crystal  space group  case  theory  energy cost of swapping two nearby atoms [eV]
orthorhombic Dy-Ir-Co compound DyIrCo  Pnma  Co and Ir on each other's sites, charge: 0  ML-r²SCAN  0.26
hexagonal V$_3$S$_4$ (trivanadium tetrasulfide)  P6$_3$/m  V and S on each other's sites, charge: 0  ML-r²SCAN  7.41
tetragonal Sc-Pd compound ScPd  P4/mmm  Sc and Pd on each other's sites, charge: 0  ML-r²SCAN  2.34
Zn3Mo2O7  Cmc21  Mo and Zn on each other's sites, charge: 0  ML-r2SCAN+U  0.78
rhombohedral lithium silver scandium sulfide (LiAg$_3$Sc$_4$S$_8$)  R$\bar{3}$m  Ag and Sc on each other's sites, charge: 0  ML-r²SCAN  0.83
tetragonal Ni-Au-Sc compound Ni$_2$AuSc$_7$  P$\bar{4}$m2  Au and Sc on each other's sites, charge: 0  ML-r²SCAN  1.13
orthorhombic SiHf  Pnma  Si and Hf on each other's sites, charge: 0  ML-r2SCAN+rVV10  5.99
hexagonal BaRuO$_3$ (barium ruthenium trioxide)  P6$_3$/mmc  Ba and Ru on each other's sites, charge: 0  ML-r²SCAN  7.09
tetragonal ytterbium silicide (Yb$_5$Si$_3$)  I4/mcm  Yb and Si on each other's sites, charge: 0  ML-r²SCAN  3.29
hexagonal indium niobium sulfide (InNbS$_2$)  P6$_3$/mmc  Nb and In on each other's sites, charge: 0  ML-r²SCAN  5.09
monoclinic C$_6$H$_{12}$O$_4$·H$_2$O  C2  H and C on each other's sites, charge: 0  ML-r²SCAN  0.82
rhombohedral Ca-Ag-Au-In compound CaAgAu$_4$In$_2$  R$\bar{3}$m  Ca and Au on each other's sites, charge: 0  ML-r²SCAN  1.26